Surrogate-model predictions

Calculations on In on Hf's site next to Nb on Hf's site in monoclinic HfO2 (P21/c) with ML-predicted HSE06 yield a binding energy E$_{b}$ for In$_{Hf}$[1−] + Nb$_{Hf}$[1−] ⇌ (In$_{Hf}$–Nb$_{Hf}$)[2−] (positive means attraction) of -0.16 eV.
Calculations on Cd on C's site next to P on C's site in 4H-SiC (P63mc) with ML-predicted HSE06 (remark: shallow levels aren't counted) yield an E(2+/1+) - E$_{VBM}$ of 0.41 eV.
Calculations on a pair made of substitutional Te on the O site and substitutional Si on the Zr site in baddeleyite (zirconium(IV) oxide) with ML-predicted HSE06 yield a binding energy E$_{b}$ for Si$_{Zr}$[0] + Te$_{O}$[4+] ⇌ (Si$_{Zr}$–Te$_{O}$)[4+] (positive means attraction) of 2.64 eV.
With ML-estimated HSE06, we obtain for a pair made of substitutional Te on the N site and substitutional S on the N site in aluminium nitride a binding energy E$_{b}$ for S$_{N}$[0] + Te$_{N}$[1+] ⇌ (S$_{N}$–Te$_{N}$)[1+] (positive means attraction) of 0.16 eV.
Calculations on a pair made of substitutional P on the Al site and substitutional F on the O site in θ-aluminum(III) oxide with estimated HSE06 yield a binding energy E$_{b}$ for neutral pair from neutral constituents (positive means attraction) of 1.85 eV.